Machine-learning estimates, not calculations

| formula | symmetry | case | method | remark | result |
|---|---|---|---|---|---|
| SiGe, ordered as zinc blende (the real alloy is random) | - | one Ga atom in place of a host Si atom directly beside substitutional Sc on the Ge site | surrogate HSE06 | shallow levels aren't counted | transition level below conduction band (-1/-2) 0.64 eV |
| silicon | - | Ag_Si-Sb_Si complex | estimated HSE06 | shallow levels aren't counted | +1/0 transition level relative to the CBM (downward) 0.79 eV |
| beta-Si3N4 | - | C_Si-Ca_Si pair | surrogate HSE06 | shallow levels aren't counted | charge transition level (0/-1) below the conduction band minimum 4.3 eV |
| 4H-SiC | - | Sc substituting for C with a vacancy on the Si sublattice as its nearest neighbour | ML-estimated HSE06 | shallow levels aren't counted | ε(0/-1) measured down from the conduction band edge 1.53 eV |
| hexagonal La2O3 | P-3m1 | Ga on the O sublattice next to substitutional Ga on the La site | surrogate HSE06 | shallow levels aren't counted | distance of the 0/-1 level below the conduction band 2.05 eV |
| alpha-quartz GeO2 | P3121 | Ti on Ge's site next to interstitial N | ML-HSE06 | shallow levels aren't counted | transition level below conduction band (0/-1) 2.1 eV |
| wurtzite GaN | - | Cu_Ga-Y_Ga pair | ML-predicted HSE06 | shallow levels aren't counted | ε(0/-1) measured down from the conduction band edge 2.49 eV |
| MgO | Fm-3m | vacancy left by a missing Mg atom paired with the C-on-Mg substitution at nearest-neighbour distance | estimated HSE06 | shallow levels aren't counted | ε(-3/-4) measured down from the conduction band edge 0.01 eV |
| rhombohedral perovskite LaAlO3 | - | nearest-neighbor pair of a missing La atom and Mo substituting for La | surrogate HSE06 | shallow levels aren't counted | transition level below conduction band (-3/-4) 0.24 eV |
| zinc-blende GaP | - | Zn_Ga-Co_i complex | ML-HSE06 | shallow levels aren't counted | E_C − ε(0/-1) 0.02 eV |
| cubic CaF2 | - | S on F's site next to Y on Ca's site | ML-estimated HSE06 | shallow levels aren't counted | E_C − ε(+1/0) 5.64 eV |
| zinc-blende InP | F-43m | C_i defect with the Zn-on-In substitution as its nearest neighbour | ML-HSE06 | shallow levels aren't counted | ε(0/-1) measured down from the conduction band edge 0.25 eV |
| α-Al2O3 | - | complex of an Y atom occupying an Al site and a H_i interstitial | ML-HSE06 | shallow levels aren't counted | transition level below conduction band (+1/-1) 2.69 eV |
| zinc-blende GaAs | F-43m | O_As-Fe_i pair | ML-HSE06 | shallow levels aren't counted | transition level below conduction band (0/-1) 0.31 eV |
| bulk 2H-WSe2 | - | interstitial W atom paired with Ga on the Se sublattice at nearest-neighbour distance | ML-HSE06 | shallow levels aren't counted | CBM-referenced depth of ε(0/-1) 0.09 eV |
| monoclinic HfO2 | P21/c | Cd at a site normally held by Hf with an interstitial Fe atom as its nearest neighbour | ML-estimated HSE06 | shallow levels aren't counted | ε(+3/+2) measured down from the conduction band edge 5.62 eV |
| β-Ga2O3 | - | nearest-neighbour pair of Zn on the Ga sublattice and a single C atom replacing Ga | surrogate HSE06 | shallow levels aren't counted | E_C − ε(+1/0) 3.1 eV |
| molybdenite (MoS2) | P63/mmc | Cl_i defect paired with the Sc_Mo substitutional defect at nearest-neighbour distance | ML-HSE06 | shallow levels aren't counted | E_C − ε(0/-1) 1.23 eV |
| HfSiO4 | I41/amd | Ga_Si substitutional defect and an interstitial C atom on neighbouring sites | ML-estimated HSE06 | shallow levels aren't counted | 0/-1 level below the conduction band minimum 3.27 eV |
| α-quartz SiO2 | - | F on the O site paired with a K_i interstitial | estimated HSE06 | shallow levels aren't counted | ε(+2/0) measured down from the conduction band edge 3.92 eV |
| Si2N2O | Cmc21 | Mg on Si's site next to Mo on Si's site | estimated HSE06 | shallow levels aren't counted | depth of the +2/+1 level below the CBM 6.38 eV |
| InGaZnO4 | P2/m | Ca substituting for Zn with Na on the Ga sublattice as its nearest neighbour, an ordered alloy | ML-HSE06 | shallow levels aren't counted | ε(-1/-2) measured down from the conduction band edge 1.87 eV |
| wurtzite AlN | - | nearest-neighbour configuration of interstitial Mn and K at an interstitial site | ML-estimated HSE06 | shallow levels aren't counted | depth of the +2/+1 level below the CBM 2.87 eV |
| tetragonal rutile SnO2 | - | nearest-neighbour configuration of Li occupying one Sn site and a vacancy on the Sn sublattice | surrogate HSE06 | shallow levels aren't counted | transition level below conduction band (+1/0) 2.07 eV |